{"compound": "In2CaMnO6", "space_group": "R3", "method": "ML-r²SCAN+U", "K0 [GPa]": 159}
{"compound": "ZrMo2 on β-Ga2O3(100)", "method": "ML-r²SCAN with HSE06 band edges", "remark": "this method failed a lab check", "electron injection barrier [eV]": 0.25}
{"compound": "triclinic Gd2Hf3Sn3O15", "space_group": "P-1", "method": "ML-r²SCAN+U", "estimated bandgap energy [eV]": 3.74}
{"compound": "orthorhombic CaLa2Sc3Pd3", "space_group": "Amm2", "system": "neutral palladium monovacancy, Pd-rich", "method": "ML-r²SCAN", "ΔEf [eV]": 2.26}
{"compound": "monoclinic YNaSn2S4", "space_group": "P2/m", "method": "ML-HSE06", "estimated bandgap energy [eV]": 1.46}
{"compound": "In(101) on TiSi-ended Ti5Si3(10−11) (Mn5Si3 structure)", "method": "ML-r²SCAN+rVV10", "remark": "this method failed a lab check", "separation work [J m-2]": 2.05}
{"compound": "orthorhombic Cs3KNa2As3Au3", "space_group": "Pnma", "method": "ML-r²SCAN+rVV10", "conduction-band effective mass [m_0]": 0.40}
{"compound": "orthorhombic Sr3MgGeN4", "space_group": "Pnna", "system": "(210) facet, from the bulk band edges", "method": "ML-r²SCAN", "valence band maximum below the vacuum level [eV]": 3.03}
{"compound": "orthorhombic Al4SiCF4", "space_group": "Cmc21", "method": "ML-HSE06", "estimated bandgap energy [eV]": 1.84}
{"compound": "Y2Si", "space_group": "P4/nmm", "method": "ML-r²SCAN", "estimated bandgap energy [eV]": 0.00}
{"compound": "rhombohedral Ba3BiFeTi3O12", "space_group": "R3m", "method": "ML-r²SCAN+U", "formation energy [eV per atom]": -2.96}
{"compound": "single-layer hafnium diselenide/titanium(10-11) interface", "method": "ML-r²SCAN+rVV10 with HSE06 band edges", "remark": "this method failed a lab check", "electron injection barrier [eV]": 0.30}